Surrogate-model predictions

Within ML-estimated HSE06, O at an interstitial site as a nearest neighbour of substitutional C on the O site in α-quartz SiO2 (remark: shallow levels aren't counted) is found to have a ε(+1/0) above the valence band maximum of 2.73 eV.
Within ML-HSE06, interstitial Cr adjacent to one H atom in an interstitial position in zinc-blende GaAs is found to have a binding energy of the complex formed via Cr_i(0) + H_i(+1) → Cr_i–H_i(+1) of 1.06 eV.
Within ML-estimated HSE06, substitutional Fe on the Hf sublattice next to Nb at a Hf site in monoclinic HfO2 (remark: shallow levels aren't counted) is found to have a thermodynamic charge transition level (-2/-3) from the valence band of 4.99 eV.
Within ML-estimated HSE06, the Be_Si substitutional defect adjacent to a single H interstitial in beta-Si3N4 is found to have an association energy for Be_Si(-2) + H_i(+1) → Be_Si–H_i(-1) of 2.48 eV.
The nearest-neighbour pair of F at a site normally held by Si and one Ti atom in place of a host Si atom in 4H-SiC was studied in ML-estimated HSE06, where its pair binding energy at total charge 0 equals 0.9 eV.
Within surrogate HSE06, Hf substituting for Ga next to Zn replacing a Ga atom in wurtzite GaN in P63mc is found to have a binding energy (positive if they attract) (Hf_Ga(+1) + Zn_Ga(-1) → Hf_Ga–Zn_Ga(0)) of 0.57 eV.
Within ML-predicted HSE06, a Sc_In substitution beside Ca replacing a Ga atom in InGaZnO4 in P2/m (an ordered alloy) is found to have a pair binding energy (Ca_Ga(0) + Sc_In(0) → Ca_Ga–Sc_In(0)) of 0.12 eV.
Be on Al's site next to Hf on Al's site in α-Al2O3 was studied in estimated HSE06 (remark: shallow levels aren't counted), where its (+1/0) level measured from the valence band maximum equals 0.74 eV.
Be in place of one Zr atom paired with Nb substituting for Zr in baddeleyite (ZrO2) was studied in ML-predicted HSE06 (remark: shallow levels aren't counted), where its ε(+2/+1) measured down from the conduction band edge equals 4.6 eV.
The H_i defect and one K atom in place of a host Hf atom side by side in HfZrO4 in Pc (an ordered alloy) was studied in surrogate HSE06 (remark: shallow levels aren't counted), where its E_C − ε(0/-2) equals 4 eV.
Within ML-predicted HSE06, one Li atom in an interstitial position immediately neighbouring S substituting for Ge in germanium is found to have a stabilization energy of the pair in S_Ge(0) + Li_i(+1) → S_Ge–Li_i(+1) of 0.61 eV.
Within ML-estimated HSE06, the Y-on-W substitution in the first coordination shell of a vacancy on the S sublattice in bulk 2H-WS2 is found to have a binding energy (positive if they attract) (Fermi level at the valence band's top) of 1.01 eV.